README: all listed values are machine-learned estimates of what the stated method would give and should not be cited as calculations or measurements. Some random noise has been added.

ML-estimated HSE06 | the vanadium interstitial next to Pt substituting for Si in SiC (F-43m) (remark: all defects neutral) | defect-pair binding energy | 3.45 eV
What does ML-estimated HSE06 give for the pairing energy (isolated neutral defects minus neutral pair, positive if bound) of the 1NN complex of Ca substituting for B with F at a site normally held by N in BN (F-43m)? about 5.79 eV.
System: ZrO2 with one F atom in place of a host O atom sitting right next to Bi substituting for O; functional: ML-estimated HSE06; pair binding energy (neutral charge states, negative if unbound): 2.76 eV.
In the ML-estimated HSE06 description of Ni occupying one Mg site and substitutional Sb on the O site side by side in rock-salt MgO, the pair binding energy (energy of the isolated neutral defects minus that of the neutral pair) is 5.51 eV.
If you need the pair binding energy for a single S interstitial with P occupying one O site as its nearest neighbour in monoclinic HfO2 (remark: all defects neutral), ML-estimated HSE06 gives about 3.0 eV.
Q: What is the ML-estimated HSE06 pair dissociation energy (energy needed to split the neutral pair into isolated neutral defects) for F on the N sublattice adjacent to substitutional C on the N site in wurtzite GaN? A: 3.2 eV.
